Output of a DFT surrogate for materials that may not exist (not calculations):

Calculations on BLaO3 (C2/m) (at 300 K) with ML-r2SCAN yield a Wigner coherence term as a percentage of total κL of 12.2.